Estimates, from a fitted model

# ML-estimated Poisson's ratio; ML-estimated melting point [K]; ML-estimated elastic modulus [GPa]; ML-estimated formation enthalpy [eV/atom]
CeTbO3: 0.31 2500 170 -3.9
Ti0.6V0.4B1.97: 0.13 3000 575 -0.9
Rb11Ca2Br15: 0.28 940 18 -2.1
TiBr0.6975N0.2325: 0.24 1600 90 -1.3
Gd15SmO24: 0.31 2500 150 -3.8
TaNb2: 0.38 2800 120 -0.04
Ru0.4Au0.6: 0.36 1500 160 0.23
PtF2 [Fm-3m]: 0.41 1000 64 -1.2
TbPd4Bi: 0.37 1500 110 -0.67
ZnTi0.4Zr0.6Ni2Sb2: 0.28 1300 130 -0.56
Zr2AlSi: 0.24 2100 190 -0.8
NbPd: 0.33 2000 220 -0.32
Ti4TaC4N: 0.19 3200 490 -1.1
Ba3TlPO7: 0.32 1600 80 -2.7
CsGdSn2Br3Cl5: 0.29 670 22 -1.7
MnGe2 [P63/mmc]: 0.20 1000 150 -0.07
La2SmNbO7: 0.27 2300 170 -3.6
Li3Mg10Al3Te14Se2: 0.33 1200 35 -1.0
Ba0.3Ta0.7V2 [Fd-3m]: 0.33 1700 100 0.04
PtCoPd: 0.33 1600 210 -0.09
Na3Al2Ga7As10: 0.27 1100 62 -0.47
CaGeO2: 0.27 1300 90 -2.4
CNTaTi: 0.23 3300 470 -1.3
Mg0.2Ti0.8 [Fm-3m]: 0.29 1500 110 0.03
Sm2CaAl2O7: 0.23 2100 260 -3.6
Tm2Te3: 0.24 1800 58 -1.5
Sc(PdGa)2: 0.36 1400 110 -0.8
Ti0.85Zr0.15N0.96: 0.23 3000 450 -1.8
Lu6.4Sc1.6In3Co: 0.26 1400 100 -0.45
NbGa2: 0.25 1600 200 -0.32
Al5As2H3S2: 0.25 1100 65 -0.54
Sr3Al6Bi6PbS22: 0.27 1200 48 -1.0